Cs₂CrOCl₅ [Cmcm] / ML-r²SCAN+rVV10 / phonon free energy at 50 K: 31.8 meV atom⁻¹
Ca₄Ga₆S₁₃ [I4̄3m] / ML-DFT (r2SCAN) / highest polar longitudinal optical phonon frequency: 404 cm-1
NaCuNiAtO₆ [P312] / ML-r²SCAN+U shifted to the HSE06 gap / Δn (long-wavelength limit): 0.38
Tm₄Ti₃ [I4̄3d] / ML-DFT (r2SCAN) / opaque-surface solar absorptance α_sol: 42.5 %